the sodium(110)/barium zinc fluoride (110) interface was studied in ML-r²SCAN+rVV10 (remark: this method failed a lab check), where its work per unit area to separate the interface into two free surfaces equals 0.8 J m-2.
Within ML-HSE06+SOC, an Al0.6875Ga0.3125P0.375Sb0.625/indium phosphide heterostructure (substrate: GaSb(001)) (remark: this method failed a lab check) is found to have a conduction band offset ΔEc (positive if lower in the first layer) of -0.5 eV.
Within ML-r2SCAN, KPdNp2S4 in Cmcm is found to have a formation energy from the elements of -1.7 eV/atom.
monoclinic ZrTiS in C2/m was studied in ML-r2SCAN, where its Drude plasma energy ħΩ_p equals 2.7 eV.